Estimates, from a fitted model

For each compound: ML-estimated band gap [eV]; ML-estimated ΔH_f [eV per atom]; ML-estimated Debye temperature θ_D [K]; ML-estimated static relative permittivity
MnAlGaS4 | 3.63, -1.12, 325, 8.4
Na3Sm(AsS4)2 | 2.24, -0.98, 227, 10.7
Pr3Si2Se8Cl | 2.20, -1.53, 224, 14.9
NaLuTe2 | 2.30, -1.44, 187, 13.6
Ba3Sn0.51Bi2.49Se8 | 0.76, -1.18, 182, 52
ScPSe4 | 1.56, -0.87, 201, 11.0
SrBa3Te4 | 3.16, -2.00, 175, 10.7
Li0.04Tl0.96SbS2 | 1.75, -0.35, 149, 52
RbIr6I3O8 | 1.05, -0.78, 213, 10.1
K3Co2O4 | 1.18, -1.49, 286, 8.8
KBiP2Se0.06S5.94 [P21] | 2.30, -0.60, 206, 16.3
ordered MgSe0.25Te0.75 | 3.36, -1.16, 209, 7.4
Na2YGePO7 | 5.64, -2.76, 497, 9.3
RbP3(TeO6)2 | 4.41, -2.00, 325, 12.6
SrBe2S3 | 4.06, -1.61, 443, 9.1
Si4.008As2.87Cu0.05 | 1.26, -0.09, 368, 15.8
SiAg2As2 | 0.75, -0.06, 209, 18.8
In0.95Ni0.05TaO4 | 4.63, -2.64, 449, 20.7
Al0.64In0.13Ga0.1955B0.0345N | 4.17, -1.21, 715, 10.3
HgP2 | 1.34, -0.06, 251, 15.3
NaCoTe2 | 0.46, -0.51, 217, 16.1
Ba1.85Sr0.15ZnSe3 | 2.65, -1.84, 210, 12.5
LiSn1.5Zn0.5S4 | 2.11, -0.82, 287, 12.4
Ti0.6Zr0.4O2 | 3.55, -3.46, 620, 46.0
Rb2Sr0.95Ca0.05Se2O8 | 4.96, -1.78, 276, 8.6
Co0.77Zn0.23In2O4 | 2.62, -1.77, 419, 10.9
Na5CsTe3 | 2.53, -1.10, 176, 8.3
K2Cd3(SnS4)2 | 2.49, -0.85, 190, 9.6
YB(SbO4)2 | 3.63, -2.37, 444, 10.8
RbCS2 | 3.37, -0.57, 163, 6.3
Na2Ce(PO4)2 | 2.59, -2.87, 421, 9.0
CsBaKV2O7 | 3.28, -2.64, 260, 10.2